A fitted model's guesses for possibly hypothetical materials (not calculations):

When Nd on Hg's site in Hg2CdZnS4 (space group I-42m) is calculated with ML-r²SCAN with HSE06 band edges (remark: further charges may be stable; 4f levels left out), the (0/1+) level relative to the valence band maximum is 1.36 eV.

We ran ML-HSE06 on vanadium replacing terbium in RbTbSrSe3 (space group Cmcm, orthorhombic) (remark: further charges may be stable; 4f levels left out) and found that its (0/1+) level relative to the valence band maximum is 0.42 eV.

When zirconium replacing cobalt (ZrCo) in CoTaO4 (space group C2/c, monoclinic) is calculated with ML-r²SCAN with HSE06 band edges (remark: further charges may be stable), the (0/1+) level relative to the valence band maximum is 2.66 eV.

When fluorine replacing oxygen (FO) in Ba2InSbO6 (space group Fm-3m, cubic) is calculated with ML-HSE06 (remark: further charges may be stable), the (0/1+) level relative to the valence band maximum is 2.62 eV.

We ran ML-r²SCAN with HSE06 band edges on a sulfur-on-magnesium antisite defect (SMg) in CdMgS2 (space group Imm2, orthorhombic) (remark: further charges may be stable) and found that its (0/1+) level relative to the valence band maximum is 0.98 eV.

We ran ML-DD-RSH-CAM on a scandium-on-cadmium antisite defect (ScCd) in AgCdScSe3 (space group Cm, monoclinic) (remark: further charges may be stable) and found that its (0/1+) level relative to the valence band maximum is 1.83 eV.

We ran ML-HSE06 on Cl on O's site in LuY3O6 (space group C2) (remark: further charges may be stable) and found that its (0/1+) level relative to the valence band maximum is 4.90 eV.

We ran ML-HSE06 on selenium replacing arsenic (SeAs) in PtSi3As2 (space group P1, triclinic) (remark: further charges may be stable) and found that its (0/1+) level relative to the valence band maximum is 0.74 eV.

When a strontium-on-germanium antisite defect (SrGe) in SrGeSe2 (space group R3m, rhombohedral) is calculated with ML-r²SCAN+rVV10 with HSE06 band edges (remark: further charges may be stable), the (0/1+) level relative to the valence band maximum is 0.01 eV.

We ran ML-HSE06 on tin replacing indium (SnIn) in InGaP2 (space group R3m, rhombohedral) (remark: further charges may be stable) and found that its (0/1+) level relative to the valence band maximum is 1.51 eV.

We ran ML-r2SCAN on Ho on Ga's site in Ga2O3 (space group C2/m) (remark: further charges may be stable; 4f levels left out) and found that its (0/1+) level relative to the valence band maximum is 0.69 eV.

When In on Cd's site in Cd4TeSe3 (space group Pmm2) is calculated with ML-r²SCAN+rVV10 with HSE06 band edges (remark: further charges may be stable), the (0/1+) level relative to the valence band maximum is 1.27 eV.

We ran ML-r²SCAN with HSE06 band edges on a sulfur-on-zinc antisite defect (SZn) in ZnAs2S6 (space group C2/c, monoclinic) (remark: further charges may be stable) and found that its (0/1+) level relative to the valence band maximum is 0.52 eV.

When silicon replacing carbon (SiC) in C13H16N2O5 (space group P-1, triclinic) is calculated with ML-HSE06 (remark: further charges may be stable), the (0/1+) level relative to the valence band maximum is 0.77 eV.

We ran ML-HSE06 on fluorine replacing tellurium (FTe) in Ca3SeTe2 (space group P-3m1, trigonal) (remark: further charges may be stable) and found that its (0/1+) level relative to the valence band maximum is 2.35 eV.

We ran ML-r²SCAN with HSE06 band edges on nitrogen replacing oxygen (NO) in AcLa4SbRh2O12 (space group I4/m, tetragonal) (remark: further charges may be stable) and found that its (0/1+) level relative to the valence band maximum is 0.37 eV.

When a sulfur vacancy (VS) in NaAgPuS3 (space group P21/m, monoclinic) is calculated with ML-DD-RSH-CAM (remark: further charges may be stable), the (0/1+) level relative to the valence band maximum is 0.95 eV.

We ran ML-r²SCAN with HSE06 band edges on antimony replacing silicon (SbSi) in ZnSiAsP (space group Cc, monoclinic) (remark: further charges may be stable) and found that its (0/1+) level relative to the valence band maximum is 1.46 eV.

When nitrogen replacing sulfur (NS) in Zn5Se4S (space group R3m, rhombohedral) is calculated with ML-HSE06 (remark: further charges may be stable), the (0/1+) level relative to the valence band maximum is 0.01 eV.

When oxygen replacing nitrogen (ON) in Ca3BN3 (space group P4/mmm, tetragonal) is calculated with ML-HSE06 (remark: further charges may be stable), the (0/1+) level relative to the valence band maximum is 1.30 eV.

We ran ML-DD-RSH-CAM on chlorine replacing oxygen (ClO) in TlAsO3 (space group P21, monoclinic) (remark: further charges may be stable) and found that its (0/1+) level relative to the valence band maximum is 3.15 eV.

We ran ML-HSE06 on gallium replacing germanium (GaGe) in PdGeS3 (space group C2/m, monoclinic) (remark: further charges may be stable) and found that its (0/1+) level relative to the valence band maximum is 0.16 eV.

When aluminum replacing beryllium (AlBe) in Ag2BeSiSe4 (space group I-4, tetragonal) is calculated with ML-r²SCAN with HSE06 band edges (remark: further charges may be stable), the (0/1+) level relative to the valence band maximum is 2.43 eV.

When samarium replacing cadmium (SmCd) in Cd3Se2S (space group Cc, monoclinic) is calculated with ML-r²SCAN+rVV10 with HSE06 band edges (remark: further charges may be stable; 4f levels left out), the (0/1+) level relative to the valence band maximum is 1.67 eV.

We ran ML-HSE06 on chromium replacing niobium (CrNb) in LaNbO4 (space group C2/c, monoclinic) (remark: further charges may be stable) and found that its (0/1+) level relative to the valence band maximum is 2.01 eV.

When yttrium replacing cadmium (YCd) in CdTe (space group F-43m, cubic) is calculated with ML-DD-RSH-CAM (remark: further charges may be stable), the (0/1+) level relative to the valence band maximum is 1.95 eV.

When bromine replacing tellurium (BrTe) in Ag2GaInTe4 (space group I-4, tetragonal) is calculated with ML-r²SCAN+rVV10 with HSE06 band edges (remark: further charges may be stable), the (0/1+) level relative to the valence band maximum is 1.07 eV.

When a selenium vacancy (VSe) in YAgSe2 (space group Cm, monoclinic) is calculated with ML-r²SCAN+rVV10 with HSE06 band edges (remark: further charges may be stable), the (0/1+) level relative to the valence band maximum is 0.76 eV.

When tin replacing indium (SnIn) in AgIn5Te8 (space group P-42m, tetragonal) is calculated with ML-DD-RSH-CAM (remark: further charges may be stable), the (0/1+) level relative to the valence band maximum is 0.98 eV.

We ran ML-r²SCAN with HSE06 band edges on tantalum replacing titanium (TaTi) in Ti3TeS8 (space group P-4m2, tetragonal) (remark: further charges may be stable) and found that its (0/1+) level relative to the valence band maximum is 0.73 eV.

When promethium replacing cadmium (PmCd) in CdGeAs2 (space group I-42d, tetragonal) is calculated with ML-r²SCAN+rVV10 with HSE06 band edges (remark: further charges may be stable; 4f levels left out), the (0/1+) level relative to the valence band maximum is 0.50 eV.

We ran ML-r2SCAN on niobium replacing hafnium (NbHf) in HfO2 (space group P21/c, monoclinic) (remark: further charges may be stable) and found that its (0/1+) level relative to the valence band maximum is 3.59 eV.